Surrogate-model predictions

When a complex of W on the Hf sublattice and one Br atom in place of a host O atom at nearest-neighbour separation in polar orthorhombic HfO2 is calculated with ML-estimated HSE06 (remark: shallow levels aren't counted), the energy of the +3/+2 transition above the valence band top is 2.8 eV.
When Br migration by the interstitial mechanism in YF3 (space group Pnma) (orthorhombic, charge +1) is calculated with estimated r2SCAN, the migration enthalpy is 0.92 eV.
When the S_O-C_i complex in α-Al2O3 is calculated with surrogate HSE06 (remark: shallow levels aren't counted), the +4/+2 level, VBM-referenced is 2.3 eV.
We ran estimated HSE06 on As on Si's site next to Re on Si's site in α-quartz SiO2 and found that its binding energy associated with As_Si(+1) + Re_Si(+2) → As_Si–Re_Si(+3) is -1.63 eV.